Estimates, from a fitted model

For each compound: ML-estimated melting point [K]; ML-estimated enthalpy of formation from the elements [eV/atom]; ML-estimated bulk modulus [GPa]
Sc26In9Co8 = 1282, -0.47, 81
PtRh3 = 2082, -0.02, 271
CuPd7 = 1635, -0.05, 184
YSn2Rh3 = 1811, -0.78, 148
YNi2B (Pnma, orthorhombic) = 1509, -0.51, 140
K3Ga3Bi4O12 = 1182, -1.7, 46.2
LaO2 = 2513, -3.3, 146
PrSiSe3 (R-3, rhombohedral) = 1388, -1.4, 49.3
Fe2PbBr6 = 752, -0.8, 18.7
SnCl4 (C2/c, monoclinic) = 294, -1.1, 8.1
AlDy2 = 1307, -0.37, 58
KFe2F7 = 1058, -2.7, 48.4
BaIn2SnO6 = 1959, -2.2, 141
Cs2IrSb2MoW3 = 1570, -0.12, 45.0
Na3GdCl6 = 875, -2.3, 23.7
RbAlH4 = 504, -0.29, 10.1